Machine-learning estimates, not calculations

MoN(10-10) (P6₃mc)/ZrPtGe(100) (Pnma) by surrogate r2SCAN+rVV10 → work per unit area to separate the interface into two free surfaces 3.9 J/m2
Ba₂SnO₄(001) (I4/mmm)/YCuO₂(11-22) (P6₃/mmc) by surrogate r2SCAN+rVV10 → work per unit area to separate the interface into two free surfaces 1 J/m2
Co₂Si(100) (Pnma)/MgTe(10-10) (P6₃mc) by surrogate r2SCAN+rVV10 (remark: this method failed a lab check: work of separation) → work per unit area to separate the interface into two free surfaces 1.5 J/m2
Th(110) (Fm-3m)/PrScO₃(001) (Pnma) by surrogate r2SCAN+rVV10 (remark: this method failed a lab check: work of separation) → work per unit area to separate the interface into two free surfaces 1.7 J/m2
V₂C(110) (Pbcn)/HfRu(110) (Pm-3m) by surrogate r2SCAN+rVV10 → work per unit area to separate the interface into two free surfaces 4.2 J/m2
NaBr(100) (Fm-3m)/CdTe(100) (F-43m) by surrogate r2SCAN+rVV10 → work per unit area to separate the interface into two free surfaces 0.2 J/m2
NbRh₃(100) (Pm-3m)/CuSe₂(101) (Pnnm) by surrogate r2SCAN+rVV10 → work per unit area to separate the interface into two free surfaces 3.7 J/m2
Co₂MnSn(100) (Fm-3m)/Ca₄P₂O(001) (I4/mmm) by surrogate r2SCAN+rVV10 (remark: this method failed a lab check: work of separation) → work per unit area to separate the interface into two free surfaces 1.9 J/m2
MoP(10-10) (P-6m2)/Ta₅B₆(111) (Cmmm) by surrogate r2SCAN+rVV10 → work per unit area to separate the interface into two free surfaces 3.4 J/m2
SnO(001) (P4/nmm)/Si(110) (Fd-3m) by surrogate r2SCAN+rVV10 → work per unit area to separate the interface into two free surfaces 0.9 J/m2
CoGe(001) (C2/m)/HfSiS(001) (P4/nmm) by surrogate r2SCAN+rVV10 → work per unit area to separate the interface into two free surfaces 1.6 J/m2
Ibam SiS2(010) on Pm-3m TlBr(110) by surrogate r2SCAN+rVV10 → work per unit area to separate the interface into two free surfaces 0.2 J/m2
Mo₅Ge₃(101) (I4/mcm)/Cr₂O₃(01-12) (R-3c) by surrogate r2SCAN+rVV10 (remark: this method failed a lab check: work of separation) → work per unit area to separate the interface into two free surfaces 2.3 J/m2
Fe(110) (Im-3m)/Pr₂O₂S(0001) (P-3m1) by surrogate r2SCAN+rVV10 (remark: this method failed a lab check: work of separation) → work per unit area to separate the interface into two free surfaces 1.5 J/m2
FePt(001) (P4/mmm)/RuO₂(110) (P4₂/mnm) by surrogate r2SCAN+rVV10 → work per unit area to separate the interface into two free surfaces 3.3 J/m2
HfMo₂(110) (Fd-3m)/CdSe(110) (F-43m) by surrogate r2SCAN+rVV10 (remark: this method failed a lab check: work of separation) → work per unit area to separate the interface into two free surfaces 2.3 J/m2
Cu₂GeTe₃(101) (Imm2)/CaPtO₃(010) (Cmcm) by surrogate r2SCAN+rVV10 (remark: this method failed a lab check: work of separation) → work per unit area to separate the interface into two free surfaces 1.4 J/m2
TaIr₃(110) (Pm-3m)/As₂Te₃(001) (C2/m) by surrogate r2SCAN+rVV10 (remark: this method failed a lab check: work of separation) → work per unit area to separate the interface into two free surfaces 3.1 J/m2
GaSe(0001) (P6₃/mmc)/CaMoO₄(112) (I4₁/a) by surrogate r2SCAN+rVV10 → work per unit area to separate the interface into two free surfaces 0.3 J/m2
Nb₂Se₃(10-1) (P2₁/m)/SiO₂(001) (P4₁2₁2) by surrogate r2SCAN+rVV10 (remark: this method failed a lab check: work of separation) → work per unit area to separate the interface into two free surfaces 1.3 J/m2
FePd(101) (P4/mmm)/B₁₃C₂(01-15) (R-3m) by surrogate r2SCAN+rVV10 → work per unit area to separate the interface into two free surfaces 3.5 J/m2
KPrO₂(10-14) (R-3m)/LiI(100) (Fm-3m) by surrogate r2SCAN+rVV10 → work per unit area to separate the interface into two free surfaces 0.5 J/m2
I-42d AgGaS2(101) on R-3m CuCrO2(1-102) by surrogate r2SCAN+rVV10 → work per unit area to separate the interface into two free surfaces 1.2 J/m2
ZrTe₃(001) (P2₁/m)/RbTmS₂(10-14) (R-3m) by surrogate r2SCAN+rVV10 (remark: this method failed a lab check: work of separation) → work per unit area to separate the interface into two free surfaces 0.4 J/m2